Estimated by a model fitted to DFT

Q: What does ML-predicted r2SCAN+rVV10 give for a Mo (111) [Im-3m]/Tc (0001) [P6$_{3}$/mmc] stack?
A: The work of interfacial separation is 4.7 J/m2.

Task: estimate the ML-predicted r2SCAN+rVV10 result for Pt (001)/N-terminated TaN (11−21) (ε-TaN type) (remark: this method has passed no lab check, and failed one on pairs that react).
Answer: work of separation (WoS) 3.6 J/m2